# Output of a DFT surrogate for real and hypothetical materials

Sc₂Pd₃In₂ [R3̄c]; ML-r2SCAN meta-GGA; RMS Fermi velocity 4.09 ×10⁵ m/s
Sn(SbO₃)₂ [P2₁/c]; ML-r2SCAN meta-GGA; ∂Eg/∂p 43 meV/GPa
Pt (001) coating on rock salt-structured HfC (110); ML-r²SCAN+rVV10; interface spacing 1.86 Å
Na₃Cu₂IrO₆ [C2/m]; ML-r²SCAN shifted to the HSE06 gap; ideal solar cell efficiency for a 0.5 μm thick absorber with direct absorption only 26.8 %
LaY3Se4 [Pm-3m]; ML-r²SCAN+rVV10; stiffness matrix element C44 12.3 GPa
ordered Ba₁.₇₅Sr₀.₂₅Cd₂Ag₂S₅ [C2/c], T = 300 K; ML-r2SCAN meta-GGA; cutoff frequency for 90% of the phonon heat transport 89 cm-1
amorphous Sn–Ge–Te–Se (10 at.% Sn, 27 at.% Ge, 13 at.% Te and 50 at.% Se); ML-r²SCAN+rVV10 (remark: a learned potential made the glass); mean coordination number ⟨r⟩ 2.7
SrAgAuSe₂ [Cmme]; ML-r²SCAN+rVV10; stiffness matrix element C11 86 GPa
Ti3InN [C2/m]; ML-r2SCAN meta-GGA; RMS Fermi velocity 2.13 ×10⁵ m/s
Sc₄AgSi₃ [P4/mmm]; ML-r2SCAN meta-GGA; real part ε1 of the complex permittivity for 633 nm light 1.1
ordered Ta₀.₂₅Nb₀.₇₅SiN₃ [C2/m]; ML-r2SCAN meta-GGA; Poisson ratio 0.274
Sc₂MnZn₂Ni [F4̄3m]; ML-r2SCAN meta-GGA; maximum sphere-projected spin moment 3.64 Bohr magnetons